{"compound": "MgNiPdF6", "space_group": "P6222", "method": "ML-r2SCAN+U", "effective mass of holes [m₀]": 8.7}
{"compound": "TeS", "space_group": "P3221", "method": "ML-r²SCAN", "effective mass of holes [m₀]": 0.67}
{"compound": "Mn13Al4Nb2Sn2O28", "space_group": "C2/m", "method": "ML-r2SCAN+U", "effective mass of holes [m₀]": 8.3}
{"compound": "K3CeF7", "space_group": "Cm", "method": "ML-r²SCAN", "effective mass of holes [m₀]": 19.8}
{"compound": "Ti6Be3Cd3Ga4O24", "space_group": "I-4", "method": "ML-r²SCAN", "effective mass of holes [m₀]": 5.5}
{"compound": "SbSe24I3", "space_group": "R3m", "method": "ML-r2SCAN+rVV10", "effective mass of holes [m₀]": 2.12}
{"compound": "ZnVO3F", "space_group": "P21/m", "method": "ML-r²SCAN", "effective mass of holes [m₀]": 3.3}
{"compound": "Ga2HfTe5", "space_group": "Pnma", "method": "ML-r2SCAN+rVV10", "effective mass of holes [m₀]": 0.62}